monoclinic Cu₂HgS₃SiTe (Cm) by ML-HSE06 → electronic permittivity 7.9
tetragonal Gd₂Ge₂I₄O₁₃ (P4₂/mnm) by ML-HSE06, on the structure from r2SCAN → electronic permittivity in HSE06 3.9
orthorhombic beryllium selenide (Cmcm) by ML-HSE06 → electronic permittivity 5.5
Si5P9RhW2 (P3m1) by ML-r2SCAN → electronic permittivity 14
orthorhombic GeN (Cmc2₁) by ML-r2SCAN → electronic permittivity by r2SCAN 6.0
tetragonal AuKO (I4/mmm) by ML-HSE06 → electronic permittivity 3.6
orthorhombic Cd₂O₃Te₃Zr₂ (Pnma) by ML-r2SCAN → electronic permittivity by r2SCAN 9
tetragonal Ba₂Cl₆Sn (I4/mmm) by ML-HSE06 → electronic permittivity 3.5
Sc6MoWN10 (P1) by ML-r2SCAN → electronic permittivity by r2SCAN 9
tetragonal Ba₂GeSe₅Tl₂ (I4/mcm) by ML-r2SCAN → electronic permittivity 7.0
K3CeY2S6 (C2/m) by ML-r2SCAN and r2SCAN+rVV10 → electronic permittivity 4.3
rhombohedral K₂MnO₂₁Se₂Ti₉ (R3̄m) by ML-r2SCAN and PBEsol+U → electronic permittivity 5.2
monoclinic Mg₂Sb₂Zn (C2/c) by ML-r2SCAN → electronic permittivity 15
rhombohedral C₂MgO₆Pb (R3̄) by ML-r2SCAN → electronic permittivity 3.3
monoclinic C₂N₂S₂Zn (C2/m) by ML-r2SCAN+rVV10 and HSE06 → electronic permittivity 3.6
triclinic AgBaBi₅Li₂Te₁₀ (P1̄) by ML-HSE06, on the structure from r2SCAN+rVV10 → electronic permittivity 17
Ag2CdSnS4 (I-42m) by ML-r2SCAN and r2SCAN+rVV10 → electronic permittivity 6.9
trigonal H₆Na₂O₆Pd (P3̄) by ML-HSE06 → electronic permittivity 3.1
BaWTeO5F2 (P21/c) by ML-HSE06 → electronic permittivity 3.4
trigonal Be₂Te₃Zn (P3₁) by ML-HSE06 → electronic permittivity 7.0
tetragonal As₄BeCdSn₂ (I4̄) by ML-HSE06 → electronic permittivity 12
monoclinic Cs₅Er₃Mn₂Se₁₃Sn₂ (P2/m) by ML-r2SCAN+rVV10 and PBEsol+U → electronic permittivity 6.7
orthorhombic dicalcium aluminate (Pmna) by ML-HSE06 → electronic permittivity 3.0
orthorhombic aluminum telluride (Imm2) by ML-r2SCAN and r2SCAN+rVV10 → electronic permittivity 7.1
monoclinic GaInTe₃ (Cm) by ML-r2SCAN → electronic permittivity by r2SCAN 10
monoclinic BiCaO₅V (P2₁/c) by ML-HSE06 → electronic permittivity 3.9
monoclinic ClGeLaO₃ (C2/m) by ML-r2SCAN → electronic permittivity by r2SCAN 3.5
hexagonal Se₈TeW₃ (P6̄m2) by ML-r2SCAN → electronic permittivity by r2SCAN 12
hexagonal lithium peroxide (P6̄2m) by ML-HSE06 → electronic permittivity 2.6
triclinic ordered Hf₀.₅Ti₀.₅Mg₂O₄ (P1̄) by ML-r2SCANh → electronic permittivity 3.6
monoclinic indium tantalate (P2/c) by ML-r2SCAN → electronic permittivity by r2SCAN 4.5
trigonal Ba₃O₂S (P3̄m1) by ML-r2SCAN and r2SCAN+rVV10 → electronic permittivity 4.2